Crystal  Symmetry  Functional  Maximum longitudinal g coefficient [mV m/N]
AlAsSe3S  P1  ML-r2SCAN+rVV10 and r2SCAN  53
orthorhombic mercury beryllium selenide HgBe2Se3  Fdd2  ML-r²SCAN  17
rhombohedral barium zinc tungsten oxide BaZn2WO6  R3  ML-r²SCAN  83
orthorhombic yttrium tungsten oxide Y2WO6  P2_12_12_1  ML-r²SCAN  18
tetragonal AgY4CaBaF17  P4_2nm  ML-r²SCAN  31
BeCdGe2P4  I-4  ML-r²SCAN  6
C15ScO32  P1  ML-r2SCAN+U and HSE06  90
orthorhombic CaCl2O6  Fdd2  ML-r²SCAN  70
rhombohedral Ag9CaO3F5  R3  ML-r²SCAN  100
orthorhombic calcium zinc oxide CaZnO2  Pmn2_1  ML-r²SCAN  218
triclinic Ga2MnTeS3  P1  ML-r2SCAN and HSE06  45
rhombohedral zinc thallium niobium oxide Zn2TlNbO6  R3  ML-r²SCAN  51
cubic indium aluminum antimonide In7AlSb8  F-43m  ML-r2SCAN+rVV10 and r2SCAN  15
trigonal Ga2Ba3Si4O14  P321  ML-r²SCAN  37
tetragonal lanthanum bismuth vanadium oxide LaBiV2O8  I-4m2  ML-r²SCAN  44
tetragonal Ag2RaBaS2F2  P4mm  ML-r²SCAN  27